A fitted model's guesses:

Task: estimate the ML-r2SCAN+rVV10 result for (NH4)4Rh(NO3)Br6 in Fmm2, orthorhombic.
Answer: E_CB2 − E_CB1 0.15 eV

Task: estimate the ML-r2SCAN meta-GGA result for TlPoO2(OH) in P-1.
Answer: E_CB2 − E_CB1 0.44 eV

Task: estimate the ML-r2SCAN+rVV10 result for C16H20Al8O8Cd in P-1, triclinic.
Answer: E_CB2 − E_CB1 0.09 eV

Task: estimate the ML-r2SCAN+rVV10 result for C18H12NiInN6S2 in P-1.
Answer: E_CB2 − E_CB1 0.34 eV

Q: What does ML-r2SCAN+rVV10 give for Mn22H24N2O8 in P-1?
A: The E_CB2 − E_CB1 is 0.59 eV.

Task: estimate the ML-r2SCAN meta-GGA result for RbLiBeH4 in P2_1/m, monoclinic.
Answer: E_CB2 − E_CB1 0.24 eV

Task: estimate the ML-r2SCAN+rVV10 result for Se13H13F3O5 in P-1, triclinic.
Answer: E_CB2 − E_CB1 0.07 eV

Task: estimate the ML-r2SCAN+rVV10 result for Bi4VTe7 in P-3m1.
Answer: E_CB2 − E_CB1 0.06 eV

Q: What does ML-r2SCAN meta-GGA give for Sc4Hf3O12 in P1, triclinic?
A: The E_CB2 − E_CB1 is 0.05 eV.

Task: estimate the ML-r2SCAN+rVV10 result for K3PSeS3 in R3c, rhombohedral.
Answer: E_CB2 − E_CB1 0.51 eV

Task: estimate the ML-r2SCAN+rVV10 result for HfF2Br2 in P2/c, monoclinic.
Answer: E_CB2 − E_CB1 0.03 eV

Task: estimate the ML-r2SCAN+rVV10 result for N34H28O2 in P-1, triclinic.
Answer: E_CB2 − E_CB1 0.41 eV